Crystal  Symmetry  Method  Magnetic moment [Bohr magnetons per atom]
La4Re61Si6  P3  ML-r2SCAN  0.000
NaAgInF5  C2/c  ML-r2SCAN+rVV10  0.000
Sr2La6Mg3InCu  C2/m  ML-r2SCAN  0.004
TiCa7Mn8O23  Pm  ML-r2SCAN+U  0.678
ScNi3O8  P63mc  ML-r2SCAN  0.008
Na2Ga2Zn2As3P  P4mm  ML-r2SCAN  0.000
CuCdNp2O8  C2/m  ML-r2SCAN  0.006
MgZn10PtAu7  P-3m1  ML-r2SCAN  0.000